Provenance: each value below was estimated by a machine-learned model emulating the named method, and none was calculated or measured. Some random noise has been added.

With exchange and correlation described by ML-estimated HSE06, the Eb for neutral defects (> 0 is attractive) for a bismuth atom occupying a silicon lattice site complexed with interstitial scandium (Bi_Si–Scᵢ) in zinc blende Si₀.₅Ge₀.₅ (modeled as an ordered alloy) is 0.3 eV.
Within ML-estimated HSE06, the complex binding energy for neutral pair from neutral constituents (> 0 is attractive) for the Sb_{Ge}-Sc_{Si} complex in zinc-blende GeSi (F-43m, No. 216, chemically ordered alloy) comes to 1.9 eV.
System: a vacancy decorated with two Se on adjacent substitutional sites in Ge after capturing a single Ti interstitial; functional: ML-estimated HSE06; attachment energy (one extra neutral interstitial joining a neutral cluster, positive if bound): 1.7 eV.
When the vacancy-centred In3BV cluster in germanium (Ge) is treated with ML-estimated HSE06, the total binding energy (energy released on assembling the neutral cluster from isolated neutral defects) is about 3.4 eV.
Our ML-estimated HSE06 estimate of the binding energy of the added interstitial for the defect in Si made by adding one Nb atom in an interstitial position to a monovacancy with one B substituted in its first shell (remark: all defects neutral) is 3.6 eV.
Based on ML-estimated HSE06, the binding energy for neutral pair from neutral constituents (energy cost of separating the pair) for the Ag_i-Fe_i associate in diamond-cubic Ge is estimated at 1.1 eV.
